Learned estimates of DFT results for possibly hypothetical materials (not simulated directly):

Formula & Theory & Remark & Young's modulus [GPa] \\
\hline
amorphous Al71Ga19Nb10 oxide & ML-r²SCAN+rVV10 & a learned potential made the glass & 144 \\
a-SiZrBO$_x$N$_y$ (Si:Zr:B = 94:4:2, O:N = 26:74) & ML-r²SCAN+rVV10 & a learned potential made the glass & 208 \\
a-Si$_{0.93}$Ge$_{0.07}$O$_2$ & ML-r²SCAN+rVV10 & a learned potential made the glass & 66 \\
a-Zn$_{0.46}$In$_{0.45}$Sn$_{0.09}$O$_{1.315}$ & ML-r²SCAN+rVV10 & a learned potential made the glass & 105 \\
amorphous Cu46Zr54 & ML-r2SCAN meta-GGA & a learned potential made the glass; the modulus is about 15% above a fully relaxed glass's & 76 \\
a-SiCaO$_x$N$_y$ (Si:Ca = 76:24, O:N = 50:50) & ML-r²SCAN+rVV10 & a learned potential made the glass & 128 \\
amorphous Mg34Si27Al20La19 oxynitride with 40% N & ML-r²SCAN+rVV10 & a learned potential made the glass & 123 \\
amorphous Nb50Ta31Ti13B6 oxide & ML-r²SCAN+rVV10 & a learned potential made the glass & 77 \\
a-La$_{37}$Se$_{63}$ & ML-r²SCAN+rVV10 & a learned potential made the glass & 44.5 \\
a-Hf$_{0.38}$Sr$_{0.31}$Ta$_{0.31}$O$_{1.845}$ & ML-r²SCAN+rVV10 & a learned potential made the glass & 91 \\
a-Bi$_{11}$Sb$_{53}$Se$_{36}$ & ML-r²SCAN+rVV10 & a learned potential made the glass & 26.6 \\
amorphous HfPbAlON (25.8 at.% Hf, 10.6 at.% Pb, 2.7 at.% Al, 49.9 at.% O and 11 at.% N) & ML-r²SCAN+rVV10 & a learned potential made the glass & 103 \\
a-S$_{41}$Sb$_{51}$Te$_8$ & ML-r²SCAN+rVV10 & a learned potential made the glass & 22.2 \\
a-Ti$_{0.69}$Pb$_{0.31}$O$_{1.69}$ & ML-r²SCAN+rVV10 & a learned potential made the glass & 74 \\
a-Si$_{0.63}$N$_{0.37}$ (2.986 g/cm3) & ML-r²SCAN+rVV10 & a learned potential made the glass & 208 \\
amorphous Si73Ca27 oxynitride with 59% N & ML-r²SCAN+rVV10 & a learned potential made the glass & 135 \\